Estimated by a model fitted to DFT

According to ML-HSE06, Nb on Hf's site next to interstitial K in HfO2 [Pca21] has an E_bind (Nb_Hf (q = -2) + K_i (q = +1) ⇌ (Nb_Hf–K_i) (q = -1), > 0 is attractive) of 0.9 eV.